Estimated by a model fitted to DFT

At the ML-predicted HSE06 level, a nearest-neighbor pair of beryllium substituting for hafnium and barium replacing a hafnium atom in HfO2 (Pca21) shows a binding energy (positive if they attract) (Fermi level at mid-gap) of 0.31 eV.